Surrogate-model predictions

Calculations on F-43m TmNiSb(110) on I-42d SiO2(100) with surrogate r2SCAN+rVV10 yield a work of separation of 2.21 J m-2.

With surrogate r2SCAN+rVV10, we obtain for Td-TaIrTe₄(001) on top of rhombohedral Ni₃Se₂(01-12) a work of separation of 0.29 J m-2.

Calculations on orthorhombic PtSi(011) on top of tetragonal FePd(101) with surrogate r2SCAN+rVV10 yield a work of separation of 2.94 J m-2.

With surrogate r2SCAN+rVV10, we obtain for monoclinic Nb₆C₅(11-1) on top of fcc Th(111) a work of separation of 3.45 J m-2.

Calculations on orthorhombic Ag₃PS₄(010) on top of hexagonal ZnS(10-10) [4H polytype] with surrogate r2SCAN+rVV10 yield a work of separation of 0.51 J m-2.

With surrogate r2SCAN+rVV10, we obtain for cubic Mg₂Sn(110) on top of tetragonal CdSnP₂(110) a work of separation of 1.15 J m-2.

Calculations on hexagonal Zn(0001) on top of ε-ZnO₂H₂(001) with surrogate r2SCAN+rVV10 (remark: this method failed a lab check: work of separation) yield a work of separation of 0.81 J m-2.

Calculations on Im-3m Na(100) on Pa-3 PdSb2(100) with surrogate r2SCAN+rVV10 yield a work of separation of 1.23 J m-2.

Calculations on hexagonal La(0001) on top of hexagonal YCu₅(0001) with surrogate r2SCAN+rVV10 yield a work of separation of 2.56 J m-2.

With surrogate r2SCAN+rVV10, we obtain for La(111) on Ta-ended TaN(0001) (tungsten carbide structure) (remark: this method has passed no lab check, and failed one on pairs that react) a work of separation of 3.14 J m-2.

With surrogate r2SCAN+rVV10, we obtain for Cmcm Fe3Al2Si4(001) on Fm-3m Pt(111) a work of separation of 4.76 J m-2.

With surrogate r2SCAN+rVV10, we obtain for orthorhombic Fe₃C(010) on top of trigonal TiTe₂(0001) a work of separation of 1.59 J m-2.

With surrogate r2SCAN+rVV10, we obtain for cubic TaN(100) on top of cubic MgSe₂(110) (remark: this method failed a lab check: work of separation) a work of separation of 1.65 J m-2.

Calculations on cubic Si(111) on top of trigonal CaIr₂P₂(0001) with surrogate r2SCAN+rVV10 yield a work of separation of 2.8 J m-2.

With surrogate r2SCAN+rVV10, we obtain for hexagonal Nb₃Se₄(10-10) on top of perovskite Ti₃AlC(110) a work of separation of 2.65 J m-2.

With surrogate r2SCAN+rVV10, we obtain for C2/m TaSb2(10-1) on I4/mcm Mo5Si3(110) a work of separation of 2.17 J m-2.

With surrogate r2SCAN+rVV10, we obtain for CuZn(110) on SnO2-ended BaSnO3(001) (cubic perovskite structure) (remark: this method failed a lab check: a work of adhesion's change between two substrates) a work of separation of 1.51 J m-2.

With surrogate r2SCAN+rVV10, we obtain for R-3 Pd20Te7(11-20) on P6/mmm CoSn(20-21) a work of separation of 2.39 J m-2.

With surrogate r2SCAN+rVV10, we obtain for tetragonal Zr₃Te(101) on top of hexagonal Mg(0001) a work of separation of 1.59 J m-2.

Calculations on cubic Mo₃Ge(100) on top of C40 TaGe₂(10-11) with surrogate r2SCAN+rVV10 yield a work of separation of 3.77 J m-2.

With surrogate r2SCAN+rVV10, we obtain for P-3m1 NiTe2(0001) on Cmcm SrSn(010) a work of separation of 1.03 J m-2.

With surrogate r2SCAN+rVV10, we obtain for trigonal SrZn₂As₂(0001) on top of hexagonal LaSeF(0001) a work of separation of 0.79 J m-2.

Calculations on P-31m CaSb2O6(10-12) on P63mc AlN(11-20) with surrogate r2SCAN+rVV10 yield a work of separation of 2.32 J m-2.

Calculations on fcc Cu(110) on top of hexagonal WC(11-20) with surrogate r2SCAN+rVV10 yield a work of separation of 3.44 J m-2.